Estimates for ideal, clean interfaces

TiN(001)/NbSi₂(112̄1) interface by ML-estimated r2SCAN+rVV10 (remark: this method has passed no lab check, and failed one on pairs that react) → W_sep 2.28 J m⁻²
Cmcm Sr₂Ta₂O₇(010) covered by Cmc2₁ BaMgF₄(010) by ML-estimated r2SCAN+rVV10 → W_sep 1.1 J m⁻²
P4/mmm TiAl(101) covered by Ccce AuSn₄(001) by ML-estimated r2SCAN+rVV10 → W_sep 2.05 J m⁻²
I4/mcm TlInTe₂(110) covered by Fm3̄m Ag(110) by ML-estimated r2SCAN+rVV10 (remark: this method failed a lab check: work of separation) → W_sep 1.17 J m⁻²
F4̄3m CuCl(111)A covered by R3̄m Bi₂Te₂S(0001) by ML-estimated r2SCAN+rVV10 → W_sep 0.25 J m⁻²
C2/c Pd₅B₂(100) covered by I4₁/amd YSi₂(103) by ML-estimated r2SCAN+rVV10 → W_sep 2.99 J m⁻²
Ni(001)/PbWO₄(001) interface by ML-estimated r2SCAN+rVV10 (remark: this method failed a lab check: a work of adhesion's change between two substrates) → W_sep 1.34 J m⁻²
R-3m RbNdO2(0001) on F-43m BP(111)B by ML-estimated r2SCAN+rVV10 → W_sep 0.71 J m⁻²